Estimates, from a fitted model

# ML-estimated linear thermal expansion coefficient [ppm/K]; ML-estimated atomic volume [Å³]; ML-estimated ΔH_f [eV/atom]; ML-estimated Youngs modulus [GPa]
AsRhO 7.1, 13.20, -1.04, 244
tetrachlorostannane (P-43m) 28.5, 32.3, -1.07, 11.2
As2Sn 15.6, 23.0, -0.08, 74
Cr5OF7 14.6, 12.38, -2.48, 72
Au2Co3 15.5, 13.58, 0.09, 152
TeW2O6 9.1, 14.88, -1.83, 95
Pd6Cr3Li3K4S14 20.4, 20.4, -0.94, 47.3
Gd13Ce 12.0, 33.3, -0.08, 53
Cu2AlHf 13.3, 14.70, -0.37, 154
Mo4F5 14.2, 14.21, -1.67, 72
Rb0.96K0.04Br 39.3, 40.8, -2.03, 16.5
In0.85Ga0.15S 13.5, 24.0, -0.70, 48.1
Ca3Ga2C3O12 (Ia-3d) 10.0, 10.92, -2.44, 149
O0.96Pb0.04 29.5, 14.65, 0.01, 18.9
Fe2La2O 11.7, 20.2, -1.10, 82
NaBeZn3Sn3N7 8.4, 12.09, -0.26, 200